Estimated by a model fitted to DFT

{"formula": "ferroelectric orthorhombic HfO2", "case": "Sn on Hf's site next to interstitial F", "xc": "ML-estimated HSE06", "remark": "shallow levels aren't counted", "thermodynamic 0/-1 level above the valence band [eV]": 1.2}